# Output of a DFT surrogate for real and hypothetical materials (not simulated directly)

Task: estimate the ML-DFT (r2SCAN) result for Al$_2$NbV$_3$ [P4/mmm].
Answer: wavelength of the reflectance dip 496 nm

Q: What does ML-r2SCAN+U give for SnMnCa$_2$O$_6$ [Fm$\bar{3}$m]?
A: The valence band DOS mass is 4.3 m₀.

Q: What does ML-DFT (r2SCAN) give for TaKO$_2$F [P3$_1$21]?
A: The ρλ figure of merit along the worst transport axis is 34.1 ×10⁻¹⁶ Ω m².

Q: What does ML-r2SCAN+rVV10 give for NbY$_4$Sb$_5$ [I4/m]?
A: The ε$_2$^inter(0.5 eV) is 21.8.

Q: What does ML-r2SCAN+rVV10 with HSE06 band edges give for a S-on-P substitution in InCdPSe [R3m] (in the growth that favours it most) (remark: further charges may be stable)?
A: The formation energy at the VBM for charge state 0 is 0.56 eV.

Q: What does ML-DFT (r2SCAN) give for Rh$_2$TaB$_6$ [P6/mmm]?
A: The bulk modulus −V(∂P/∂V) is 293 GPa.

Task: estimate the ML-r2SCAN shifted to the HSE06 gap result for ScH$_6$As$_3$O$_{12}$ [R3c].
Answer: long-wavelength birefringence 0.0171

Q: What does ML-r2SCAN+SOC give for U$_2$LaLi$_3$N$_6$ [C2/m]?
A: The spin-splitting coefficient α$_{CB}$ is 0.0000 eV Å.

Task: estimate the ML-r2SCAN shifted to the HSE06 gap result for V$_2$W$_3$Li$_2$O$_{15}$ [I4$_1$/amd].
Answer: static refractive index n(0) 2.16

Task: estimate the ML-r2SCAN+rVV10 result for Bi$_9$Ni$_6$Ti$_4$Ba$_2$ [Fdd2].
Answer: ε$_2$^inter(2 eV) 21.3

Task: estimate the ML-r2SCAN+U shifted to the HSE06 gap result for W$_2$RuMoSnO$_{12}$ [R$\bar{3}$m].
Answer: estimated optical absorption onset relative to E$_g$ 0.119 eV

Task: estimate the ML-DFT (r2SCAN) result for Fe5NiPd4 [P4/mmm].
Answer: transverse contraction ratio 0.337